ML-PBEsol+U predicts that Na2CoMn3O8 (C2/m) (remark: without LO-TO splitting) has a highest phonon wavenumber at q = 0 (without LO–TO splitting) of 641 cm-1.
ML-r2SCAN+U predicts that K3Cu2NiF9 (Cmmm) (remark: without LO-TO splitting) has a highest phonon wavenumber at q = 0 (without LO–TO splitting) of 530 cm-1.
ML-r²SCAN predicts that Ag2ZnGeTeS3 (Cm) (remark: without LO-TO splitting) has a highest phonon wavenumber at q = 0 (without LO–TO splitting) of 364 cm-1.
ML-r²SCAN predicts that Cr9W3C2N6 (P-1) (remark: without LO-TO splitting) has a highest phonon wavenumber at q = 0 (without LO–TO splitting) of 736 cm-1.
ML-r²SCAN gives C4H9O3ReS (P212121) (remark: without LO-TO splitting) a highest phonon wavenumber at q = 0 (without LO–TO splitting) of 3179 cm-1.
ML-r2SCAN+rVV10 gives WIn2F12 (P-1) (remark: without LO-TO splitting) a highest phonon wavenumber at q = 0 (without LO–TO splitting) of 731 cm-1.
ML-r2SCANh gives Ba3Ra9Zn4O16 (R-3c) (remark: without LO-TO splitting) a highest phonon wavenumber at q = 0 (without LO–TO splitting) of 602 cm-1.
ML-r2SCAN+rVV10 predicts that Ga2TeSe2 (I41md) (remark: without LO-TO splitting) has a highest phonon wavenumber at q = 0 (without LO–TO splitting) of 290 cm-1.
ML-r²SCAN predicts that Ba2CuO2S (F-43m) (remark: without LO-TO splitting) has a highest phonon wavenumber at q = 0 (without LO–TO splitting) of 450 cm-1.
ML-r²SCAN predicts that AgPdNbO4 (Imma) (remark: without LO-TO splitting) has a highest phonon wavenumber at q = 0 (without LO–TO splitting) of 736 cm-1.
ML-r2SCANh gives Ga4Sb2O9 (P1) (remark: without LO-TO splitting) a highest phonon wavenumber at q = 0 (without LO–TO splitting) of 846 cm-1.
ML-r2SCANh gives Be4B6O13 (I-43m) (remark: without LO-TO splitting) a highest phonon wavenumber at q = 0 (without LO–TO splitting) of 1183 cm-1.
ML-r2SCAN+U+rVV10 gives FeF2 (C2/m) (remark: without LO-TO splitting) a highest phonon wavenumber at q = 0 (without LO–TO splitting) of 482 cm-1.
ML-r2SCAN+U predicts that ZrTiNb4O14 (P2) (remark: without LO-TO splitting) has a highest phonon wavenumber at q = 0 (without LO–TO splitting) of 900 cm-1.
ML-r²SCAN gives Na2Ba2O3 (I213) (remark: without LO-TO splitting) a highest phonon wavenumber at q = 0 (without LO–TO splitting) of 425 cm-1.
ML-r²SCAN gives Rb2Ba2NpO6 (P-1) (remark: without LO-TO splitting) a highest phonon wavenumber at q = 0 (without LO–TO splitting) of 628 cm-1.